Calculated results with some random noise added

1. β-silicon nitride (space group No. 176), P-on-Si substitution next to a Si vacancy: approximate HSE06 hybrid DFT (remark: the host may rearrange around P_Si–v_Si(+1); the host may rearrange around P_Si–v_Si(0); P_Si–v_Si can rearrange into a lower defect) E_CBM - E(+/0) 5.69 eV
2. 4H-silicon carbide, B-on-Si substitution next to a Mg-on-Si substitution: approximate HSE06 hybrid DFT (remark: B_Si–Mg_Si can rearrange into a lower defect) E_CBM - E(2−/3−) 1.5 eV
3. C (space group Fd-3m), As on C's site next to P on C's site: approximate HSE06 hybrid DFT (remark: As_C–P_C(0) has rearranged away from the named sites; the host may rearrange around As_C–P_C(0)) E_CBM - E(2+/0) 2.56 eV
4. alpha-Al2O3 (space group R-3c), Si on Al's site next to Zr on Al's site: approximate HSE06 hybrid DFT E_CBM - E(2+/0) 2.17 eV
5. wurtzite BeO (space group P63mc), F on O's site next to a vacancy of O: approximate HSE06 hybrid DFT (remark: F_O–v_O(-2) has rearranged away from the named sites) E_CBM - E(−/2−) 1.32 eV
6. cubic indium phosphide (space group No. 216), O-on-P substitution next to an O-on-P substitution: approximate HSE06 hybrid DFT E_CBM - E(2+/0) 0.72 eV
7. IGZO (InGaZnO4) (space group No. 10), Ga antisite on the Zn site next to a Li-on-Zn substitution, an ordered alloy: approximate HSE06 hybrid DFT E_CBM - E(+/0) 2.59 eV
8. monoclinic hafnium oxide, Ti-on-Hf substitution next to the N interstitial: approximate HSE06 hybrid DFT (remark: Ti_Hf–N_i can rearrange into a lower defect) E_CBM - E(2+/+) 3.77 eV